Estimated by a model fitted to DFT

compound  method  work of separation [J/m^2]
BaPd(010)/HoTl(111) interface  surrogate r2SCAN+rVV10  1.3